At the ML-r2SCAN+rVV10 level, Ca3Pr4C2Br10 in No. 12 shows an enthalpy of formation of -1.86 eV/atom.